Estimated by a model fitted to DFT

According to ML-HSE06, a nearest-neighbor pair of Si at a Hf site and As replacing a Hf atom in monoclinic HfO2 has a binding energy at E_F = the conduction band's bottom of -0.41 eV.